ML estimates for materials that may not exist

When the (120) surface of Cu2FeGeH4 (Pmn21) is calculated with ML-RPBE, the E_ads(H) from RPBE is 0.11 eV.
When the (001) surface of La2Ni2Ge (Immm) is calculated with ML-RPBE, the E_ads(H) from RPBE is -0.36 eV.
When the (10-1) surface of La2MnNi4S6Y (P-1) is calculated with ML-BEEF-vdW, on RPBE's structures, the BEEF-vdW hydrogen adsorption energy E_ads is 0.11 eV.
When the (111) surface of Hf3N5Po10Ti10Zr5 (I-4m2) is calculated with an ML model of the study of adsorption in HSE06+D4 (starting from r²SCAN+rVV10's structures), the S* adsorption energy ΔE_ads (hybrid DFT, HSE06+D4) is -3.13 eV.
When the (100) surface of Ge2Mo6Nb3W10 (P-42m) is calculated with an ML model of the study of adsorption in HSE06+D4 (starting from r²SCAN's structures), the N* adsorption energy ΔE_ads (hybrid DFT, HSE06+D4) is -2.40 eV.
We ran ML-RPBE on the (211) surface of CrGeMn2 (F-43m) and found that its *OH adsorption energy ΔE from RPBE is -0.93 eV.
We ran ML-RPBE on the (0001) surface of BSn6Te8 (R-3) and found that its *OH adsorption energy ΔE from RPBE is 0.15 eV.
When the (310) surface of YTiNbO6 (Pna21) is calculated with an ML model of the study of adsorption in HSE06 (starting from r²SCAN's structures), the E_ads of H2O (HSE06) is -1.06 eV.
When the (10-14) surface of BeMg3Se4Te2Zn2 (R-3m) is calculated with an ML model of the study of adsorption in HSE06 (starting from r²SCAN+rVV10's structures), the E_ads of CO (HSE06) is -0.52 eV.
We ran an ML model of the study of adsorption in HSE06 (starting from r²SCAN's structures) on the (010) surface of AuRh2Zn3 (Cmmm) and found that its DFT-HSE06 adsorption energy of atomic hydrogen is -0.43 eV.
When the (101) surface of MoReN (Pnnm) is calculated with ML-RPBE, the E_ads(O) from RPBE is -1.04 eV.
When the (010) surface of AgNTe2 (Cmmm) is calculated with ML-r²SCAN, the r2SCAN-calculated fluorine adsorption energy ΔE_F is 0.40 eV.
We ran an ML model of the study of adsorption in HSE06 (starting from r²SCAN's structures) on the (10-11) surface of Mo6S8U (R-3) and found that its E_ads of CO (HSE06) is -1.21 eV.
When the (011) surface of HfNi2P2 (Pnma) is calculated with ML-r²SCAN, the r2SCAN-calculated hydrogen adsorption energy ΔE_H is -0.53 eV.
We ran ML-r²SCAN on the (001) surface of MgIn2Ga (P1) and found that its r2SCAN-calculated hydrogen adsorption energy ΔE_H is 0.26 eV.
We ran ML-BEEF-vdW, on RPBE's structures on the (101) surface of Hg2PaCl5 (I4/mmm) and found that its BEEF-vdW hydrogen adsorption energy E_ads is 0.25 eV.
When the (100) surface of LuPRh3 (Pm-3m) is calculated with an ML model of the study of adsorption in HSE06+D4 (starting from r²SCAN+rVV10's structures), the H* adsorption energy ΔE_ads (hybrid DFT, HSE06+D4) is -0.87 eV.
When the (11-21) surface of CaIrNi (P-62m) is calculated with ML-r²SCAN, the r2SCAN-calculated oxygen adsorption energy ΔE_O is -1.46 eV.
When the (10-11) surface of CdMn2O6U (R3) is calculated with an ML model of the study of adsorption in HSE06 (starting from r²SCAN's structures), the E_ads of CO (HSE06) is -0.37 eV.
When the (30-31) surface of InSb2Tb (P6/mmm) is calculated with an ML model of the study of adsorption in HSE06+D4 (starting from r²SCAN's structures), the H* adsorption energy ΔE_ads (hybrid DFT, HSE06+D4) is 0.01 eV.
We ran ML-RPBE on the (103) surface of LaPd9In2 (P4/mmm) and found that its *CH3 adsorption energy ΔE from RPBE is 0.83 eV.
When the (100) surface of AsInTe (C2/m) is calculated with ML-RPBE, the E_ads(H) from RPBE is 1.01 eV.
We ran ML-RPBE on the (010) surface of Mg3MoSc4W2Y3 (Imm2) and found that its E_ads(O) from RPBE is -2.99 eV.
We ran an ML model of the study of adsorption in HSE06 (starting from r²SCAN's structures) on the (130) surface of Ba3Cd2In3 (Cmcm) and found that its DFT-HSE06 adsorption energy of atomic sulfur is -2.16 eV.
When the (105) surface of Hf4N5V (Immm) is calculated with an ML model of the study of adsorption in HSE06+D4 (starting from r²SCAN's structures), the HSE06-D4 adsorption energy of OH is -2.06 eV.
When the (104) surface of CoIn8La2 (P4/mmm) is calculated with ML-r²SCAN, the OH adsorption energy using the regularized-restored SCAN (r²SCAN) functional is -1.31 eV.
When the (11-28) surface of Ca3KRuS6 (P3_2) is calculated with an ML model of the study of adsorption in HSE06 (starting from r²SCAN's structures), the DFT-HSE06 adsorption energy of atomic hydrogen is -0.69 eV.
We ran ML-RPBE on the (100) surface of O14Pt4Ru3 (Cmmm) and found that its E_ads(O) from RPBE is 2.53 eV.
When the (110) surface of Pd3Si2 (Cmcm) is calculated with ML-r²SCAN, the CO adsorption energy using the regularized-restored SCAN (r²SCAN) functional is -0.80 eV.
We ran ML-RPBE on the (311) surface of Mg4Ga15Fe6Ni10 (C2/c) and found that its E_ads(N) from RPBE is -0.27 eV.
When the (331) surface of Mn5PdS8 (F-43m) is calculated with an ML model of the study of adsorption in HSE06+D4 (starting from r²SCAN's structures), the S* adsorption energy ΔE_ads (hybrid DFT, HSE06+D4) is 0.04 eV.
We ran ML-RPBE on the (100) surface of CInSc3 (Pm-3m) and found that its E_ads(H) from RPBE is -0.88 eV.